ML-r2SCAN+rVV10 predicts that AuIrSr$_{6}$ (C2/m) has an intraband plasma frequency of 2.40 eV.
ML-r2SCAN+rVV10 predicts that Hf$_{3}$AlS$_{6}$ (I4$_{1}$/amd) has a predicted band gap of 0.00 eV.